# Predictions of a model fitted to DFT for materials that may not exist (not calculations)

ML-r²SCAN with spin–orbit coupling predicts that monoclinic AlBe₃BaH₁₁ (P2/c) has a r2SCAN E_g w/ SOC of 4.27 eV.
ML-r²SCAN with spin–orbit coupling gives cubic SnK₆Br₈ (Fm-3m) a r2SCAN E_g w/ SOC of 3.59 eV.
ML-r²SCAN with spin–orbit coupling gives Ba3CaPa2O9 (P-3m1) a r2SCAN E_g w/ SOC of 3.33 eV.
ML-r²SCAN with spin–orbit coupling gives Ba3TeO6 (R-3) a r2SCAN E_g w/ SOC of 3.85 eV.
ML-r²SCAN with spin–orbit coupling gives tetragonal CaAgGaF₆ (P4₂nm) a r2SCAN E_g w/ SOC of 2.96 eV.
ML-r²SCAN with spin–orbit coupling predicts that monoclinic PtSr₂TeO₆ (C2/m) has a r2SCAN E_g w/ SOC of 1.91 eV.
ML-r²SCAN with spin–orbit coupling gives Ca3Cd2In2Te6 (P1) a r2SCAN E_g w/ SOC of 1.05 eV.
ML-r²SCAN with spin–orbit coupling gives tetragonal YAcO₂S (P4/m) a r2SCAN E_g w/ SOC of 3.45 eV.
ML-r²SCAN with spin–orbit coupling predicts that Tl3InSn3Br4F8 (P21/m) has a r2SCAN E_g w/ SOC of 2.76 eV.
ML-r²SCAN with spin–orbit coupling predicts that Cd2SnSiAs4 (I-4) has a r2SCAN E_g w/ SOC of 0.49 eV.
ML-r²SCAN with spin–orbit coupling gives orthorhombic Li₈N₂Te (Immm) a r2SCAN E_g w/ SOC of 2.59 eV.
ML-r²SCAN with spin–orbit coupling predicts that monoclinic ThLi₂Cl₈ (C2/m) has a r2SCAN E_g w/ SOC of 3.00 eV.
ML-r²SCAN with spin–orbit coupling gives Tl3CePu2S6 (C2/m) a r2SCAN E_g w/ SOC of 0.33 eV.
ML-r²SCAN with spin–orbit coupling predicts that PbO(SO4) (C2/c) has a r2SCAN E_g w/ SOC of 1.74 eV.
ML-r²SCAN with spin–orbit coupling predicts that triclinic Tl₂Rb₃Cl₃F₂ (P-1) has a r2SCAN E_g w/ SOC of 3.92 eV.
ML-r²SCAN with spin–orbit coupling predicts that tetragonal TiLaTlO₄ (P4/nmm) has a r2SCAN E_g w/ SOC of 2.18 eV.
ML-r²SCAN with spin–orbit coupling predicts that rhombohedral ordered MgAlIn₀.₅Ga₀.₅S₄ (R-3m) has a r2SCAN E_g w/ SOC of 1.38 eV.
ML-r²SCAN with spin–orbit coupling predicts that trigonal BeIBr (P3m1) has a r2SCAN E_g w/ SOC of 4.42 eV.
ML-r²SCAN with spin–orbit coupling gives NaTiSi3AgO9 (R3) a r2SCAN E_g w/ SOC of 2.75 eV.
ML-r²SCAN with spin–orbit coupling gives cubic GaKRb₂F₆ (Fm-3m) a r2SCAN E_g w/ SOC of 7.19 eV.
ML-r²SCAN with spin–orbit coupling gives tetragonal Sr₅O₉H₈ (P4₁) a r2SCAN E_g w/ SOC of 4.48 eV.
ML-r²SCAN with spin–orbit coupling gives trigonal Sr₁₀O₂₆N₆ (P-3) a r2SCAN E_g w/ SOC of 1.02 eV.
ML-r²SCAN with spin–orbit coupling gives cubic ThBa₆O₈ (Fm-3m) a r2SCAN E_g w/ SOC of 2.97 eV.
ML-r²SCAN with spin–orbit coupling predicts that cubic CeFr₂Br₆ (Fm-3m) has a r2SCAN E_g w/ SOC of 1.31 eV.